The following values are all machine-learning estimates of the named functional's results, rather than calculations or measurements. Some random noise has been added.

The surrogate HSE result for the E_bind for neutral defects (energy cost of separating the pair) of the As(Zn)–Re(Zn) center in zinc telluride is 0.77 eV.
According to surrogate r²SCAN, the work of separation after relaxation for a layer of Co (0001) on a substrate of tetragonal zirconia-structured HfO2 (001) with a sheet density of 1.3e15 Mg atoms per cm² sandwiched between them (remark: not checked against measurements) equals about 0.9 J/m².
The table lists the surrogate HSE total binding energy (fully separated minus clustered, neutral charge states throughout) for a vacancy with three Ga and one P on neighbouring lattice sites in diamond cubic Si (Fd-3m) as 5.5 eV.
Property: bulk-to-interface segregation energy; system: the Ni_i defect at the interface that SiGe (110) forms with Sc (hcp) (remark: an idealized interface); surrogate r²SCAN value: about -1.4 eV.
With exchange and correlation described by surrogate HSE, the binding energy E_b for neutral defects (> 0 is attractive) for Al on Ge's site next to Te on Ge's site in diamond-cubic Ge (Fd-3m) is about 1.8 eV.
Going by surrogate HSE, the complex binding energy (energy cost of separating the pair) for neutral pair from neutral constituents for a complex of Se on the P site and Zn on the Ga site in zincblende gallium(III) phosphide (F-43m) should be 2.2 eV.
Estimated segregation energy (negative when the best interface site is more stable than a site inside the semiconductor) for an extra Al atom between lattice sites where YZn meets Si (110) (remark: an idealized interface) (surrogate r²SCAN): -1.9 eV.
For the beryllium-selenium pair (BeSi–SeSi) in silicon-I, the E_b for neutral pair from neutral constituents (positive if bound) at the surrogate HSE level of theory is about 2.64 eV.
If surrogate HSE is used for the Mo_B–La_B pair in h-BN, the resulting complex binding energy (positive if bound) for neutral defects is 1.6 eV.
For CuPd (110) deposited over S at 11.6 atoms per nm² on PdCoO2 (01-12) (remark: this method has passed no lab check, and failed one on pairs that react), the relaxed interfacial work of separation at the surrogate r2SCAN+rVV10 level of theory is about 1.06 J/m².
For substitutional B at the interface between Ir2Si and Ge (111) (remark: an idealized interface), the segregation energy per dopant atom at the surrogate r²SCAN level of theory is about -0.65 eV.
The surrogate r2SCAN+rVV10 prediction for the work of separation (relaxed separated slabs minus the joined interface, per unit area, with the impurity on its preferred side) of a film of Nb (110) on LaOCl (001) with B at an areal density of 10.4 nm^-2 at the interface (remark: this method failed a lab check: a work of adhesion's change between two substrates) is 0.8 J/m².
The surrogate HSE pair binding energy for neutral pair from neutral constituents (positive if bound) for S on Ge's site next to Y on Si's site in zinc-blende SiGe (F-43m, an ordered alloy) is 2.83 eV.
Surrogate HSE E<sub>b</sub> (positive = bound) for neutral defects for Ba on a lattice site complexed with N on a lattice site in Ge: about 3.0 eV.
Turning to the B_i-Sr_Ge complex in diamond-cubic germanium (Fd-3m), the surrogate HSE binding energy (> 0 is attractive) for neutral pair from neutral constituents amounts to 2.6 eV.
The surrogate HSE result for the binding energy E_b (energy released on pairing) for neutral pair from neutral constituents of a complex of Si-site La and the C vacancy in zinc blende silicon carbide is 4.4 eV.
